Estimates for ideal, clean interfaces

ML-r2SCAN+rVV10 gives the tetragonal bismuth oxyfluoride (001)/tetragonal Si₃Ge(110) [diamond structure (100)] interface a work of separation of 1 J m⁻².
ML-r2SCAN+rVV10 gives the tungsten(110) [Im-3m]/cubic NiMnSb(111) interface a work of separation of 4 J m⁻².
ML-r2SCAN+rVV10 gives Pt3Sn(111) on HfC(110) (rock salt structure) (remark: this method has passed no lab check, and failed one on pairs that react) a work of separation of 4.1 J m⁻².
ML-r2SCAN+rVV10 gives the rhombohedral HgIn(01-12)/tetragonal molybdenum dioxide (001) interface a work of separation of 1.2 J m⁻².
ML-r2SCAN+rVV10 predicts that the tetragonal ditantalum silicide (112)/orthorhombic V₆Si₅(110) interface has a work of separation of 4.3 J m⁻².
ML-r2SCAN+rVV10 predicts that the rhombohedral nickel(II) sulfide (11-20)/tetragonal V₈N(100) interface has a work of separation of 4.4 J m⁻².
ML-r2SCAN+rVV10 gives the hexagonal Ti₂InN(0001)/cubic VRh₃(111) interface a work of separation of 5.5 J m⁻².
ML-r2SCAN+rVV10 predicts that the tetragonal tantalum dioxide (100)/hexagonal gallium nitride (11-20) interface (remark: this method failed a lab check: work of separation) has a work of separation of 1.2 J m⁻².